Estimates from a network trained on simulations for known or invented materials

[ML-r2SCAN] Ag1 Mg8 Pd2 in Immm: volume-normalised absorption cross-section of a small spherical particle in water over 700–1350 nm = 2.71 μm²/μm³
[ML-r2SCAN] B7 Si1 in Imma, (011) surface plane: predicted electronic band gap of the surface = 0.06 eV
[ML-r2SCAN] Al3 Sb3 Y10 in P6̄2m: R at λ = 633 nm = 49.1 %
[ML-r2SCAN] Al3 C3 Rh2 W4 in C2/c: atomisation energy per atom = 6.62 eV/atom